Machine-learning estimates, not calculations

At the surrogate DFT-HSE06 level, the Ta_Cd–N_Te pair in zinc-blende CdTe (F-43m) shows a binding energy for (N_Te-Ta_Cd)[0] formed from N_Te[1-] + Ta_Cd[1+] (energy released on pairing) of 0.54 eV. At the ML-predicted DFT-HSE06 level, the B_Al–As_N pair in 2H-AlN shows a binding energy for (As_N-B_Al)[4+] formed from As_N[3+] + B_Al[1+] (energy released on pairing) of 1.94 eV.